Predictions of a model fitted to DFT for possibly hypothetical materials.

1. a-Si0.55La0.27Y0.18O1.78: ML-r²SCAN (remark: a learned potential made the glass) formation energy E_f -3.33 eV atom⁻¹
2. amorphous silicon zirconium oxynitride (Zr/(Si+Zr) = 0.19, N/(N+O) = 0.39): ML-r²SCAN (remark: a learned potential made the glass) total dielectric constant (electronic + ionic) 8.2
3. Ba2Ca3Si2N6 (space group #12): ML-r²SCAN compression modulus 90 GPa
4. film of Fm-3m CoSi2(111) on Pm-3m KZnF3(100): ML-r2SCAN+rVV10 with HSE06 band edges (remark: this method failed a lab check) Schottky barrier height for electrons 2.77 eV
5. I-42d ZnSnP2(110) grown on R-3m GeSb2Te4(0001): ML-r2SCAN+rVV10 (remark: this method failed a lab check) ideal work of separation 0.34 J/m²
6. Yb3Ge5 on top of InAs(100): ML-r²SCAN interface energy 0.28 J/m²
7. Cs3KCu2As2 (space group #6), temperature: 300 K: ML-r2SCAN+rVV10 κ_L (isotopically pure) 0.57 W/mK
8. HgGa2S2 (space group #58): ML-r2SCAN+rVV10 and HSE06 ε(0) 11.5
9. YFeAl3B (space group #191), (11-22) surface: ML-r²SCAN r2SCAN-calculated adsorption energy E_ads for HCOO -3.27 eV
10. Co3Ni8Pt4 (space group #65), (151) surface: ML-r²SCAN surface energy 2.06 J/m²
11. CuZn(110) on AlF3(10−10) (rhombohedral trifluoride structure): ML-r2SCAN+rVV10 (remark: this method failed a lab check) ideal work of separation 0.21 J/m²
12. rutile-structured MgF2(100)/Rh(111) interface: ML-r2SCAN+rVV10 with HSE06 band edges Schottky barrier height for electrons 3.15 eV
13. TmCu2P2 (space group #139), neutral copper monovacancy, Cu-rich chemical potentials: ML-r²SCAN formation energy 0.00 eV
14. Ta2TcOs (space group #225): ML-r²SCAN unscreened plasma frequency 5.29 eV
15. LaCuO2 (space group #156): ML-r²SCAN direction-averaged phonon thermal conductivity of the isotopically pure crystal at room temperature from the Boltzmann transport equation with r2SCAN 6.9 W/mK
16. ZrS3 (space group #11), (102) surface: ML-r2SCAN+D4 surface energy 0.35 J/m²